Machine-learning estimates, not calculations

1. 4H-SiC (P63mc, No. 186), beryllium-manganese pair (Be(C)–Mn(i)): ML-estimated HSE06 (remark: shallow levels aren't counted) (-1/0) charge transition level below the CBM 0.95 eV
2. monoclinic HfO2, boron-hydrogen pair (B(Hf)–H(i)): ML-predicted HSE06 pair binding energy for Fermi level at the host's own trapped hole's level (positive = bound) 0.65 eV